Surrogate-model predictions

C(0001) [P63/mmc] deposited on ScNi2(111) [Fd-3m]; estimated r²SCAN+rVV10; work of separation: 1.23 J/m^2
NaN3(01-12) [R-3m] deposited on SnS(100) [Pnma]; estimated r²SCAN+rVV10; work of separation: 0.26 J/m^2
Fm-3m ZrB12(100) on P-43m Cu3VS4(100); estimated r²SCAN+rVV10 (remark: this method failed a lab check: work of separation); work of separation: 1.33 J/m^2
film of Zr(0001) on Pb-terminated tetragonal perovskite-type PbTiO3(100); estimated r²SCAN+rVV10 (remark: this method failed a lab check: a work of adhesion's change between two substrates); work of separation: 1.93 J/m^2
InP(110) [F-43m] deposited on NaLuS2(10-14) [R-3m]; estimated r²SCAN+rVV10; work of separation: 0.6 J/m^2
Im-3m Li(100) on P4/mmm CuAu(110); estimated r²SCAN+rVV10; work of separation: 2.4 J/m^2
TmTl(111) [Pm-3m] deposited on Mo2B(101) [I4/mcm]; estimated r²SCAN+rVV10; work of separation: 2.99 J/m^2
PtAl(100) [P213] deposited on Bi2Se3(0001) [R-3m]; estimated r²SCAN+rVV10 (remark: this method failed a lab check: work of separation); work of separation: 0.75 J/m^2
YSb(100) [Fm-3m] deposited on ZrGe2(001) [Cmcm]; estimated r²SCAN+rVV10; work of separation: 1.11 J/m^2
Ca3BiN(110) [Pm-3m] deposited on Rb2Te(110) [Fm-3m]; estimated r²SCAN+rVV10; work of separation: 0.5 J/m^2
CuZn(110) on SrMoO3(110) (cubic perovskite structure); estimated r²SCAN+rVV10 (remark: this method has passed no lab check, and failed one on pairs that react); work of separation: 1.14 J/m^2
Pb(001) on Li3PO4(110) (lithiophosphate structure); estimated r²SCAN+rVV10 (remark: this method failed a lab check: a work of adhesion's change between two substrates); work of separation: 0.29 J/m^2
ThN(100) [Fm-3m] deposited on CuS2(100) [Pa-3]; estimated r²SCAN+rVV10; work of separation: 2.93 J/m^2
Zn(0001) on Mo2N(100) (anti-anatase structure); estimated r²SCAN+rVV10 (remark: this method has passed no lab check, and failed one on pairs that react); work of separation: 2.4 J/m^2
film of Ni(001) on V-terminated A15-type V3Si(001); estimated r²SCAN+rVV10 (remark: this method has passed no lab check, and failed one on pairs that react); work of separation: 5.02 J/m^2
film of Ce(001) on anti-CdI2-type Nb2C(01−11); estimated r²SCAN+rVV10 (remark: this method has passed no lab check, and failed one on pairs that react); work of separation: 3 J/m^2